Formula & Symmetry & Functional & Remark & Result \\
\hline
Ta$_2$Co/Si(100) interface & - & ML-r²SCAN with HSE06 band edges & this method failed a lab check & electron barrier 0.50 eV \\
Zr$_7$Nb$_3$FePd$_{19}$ & Imm2 & ML-DFT (r2SCAN) & - & bulk modulus 180 GPa \\
CaLa$_2$Nb$_4$TlPdS$_7$ & I4mm & ML-DFT (r2SCAN) & - & formation energy -1.48 eV/atom \\
BaZr0.25Ge0.75O3/LaGaO3 on CaZrO3(001) & - & an ML model of a dielectric-dependent hybrid + spin-orbit coupling & this method failed a lab check & electron barrier from the first layer into the second 1.82 eV \\